Estimated by a model fitted to DFT

crystal  case  functional  remark  E(+2/+1) − E_VBM [eV]
monoclinic HfO2  nearest-neighbor pair of zirconium in place of one hafnium atom and rhenium on the hafnium site  surrogate HSE06  shallow levels aren't counted  2.56